Surrogate-model predictions for possibly hypothetical materials:

At the ML-r²SCAN+rVV10 level, C$_{26}$H$_{22}$Fe$_{3}$F$_{8}$O$_{10}$ (P$\bar{1}$, no. 2) shows a K of 15 GPa. According to ML-r2SCAN, Sr$_{8}$Si$_{16}$Ni$_{4}$Ag$_{9}$Pd$_{3}$ (P$\bar{4}$m2, no. 115) has an average elastic wave velocity v$_{m}$ of 2.9 km s⁻¹. At the ML-r2SCAN level, SrSm$_{4}$Ge$_{2}$ (P4$_{2}$/mnm, no. 136) shows a universal anisotropy index A^U of 0.24. According to ML-r2SCAN, Nb$_{18}$GeRhN$_{20}$ (Pmm2, no. 25) has a magnetization M of 0.00 μB/atom.